Output of a DFT surrogate for possibly hypothetical materials:

Compound, Symmetry, Theory, Bulk modulus K [GPa]
Sc7Si4OsO21, P3c1, ML-r²SCAN+U, 181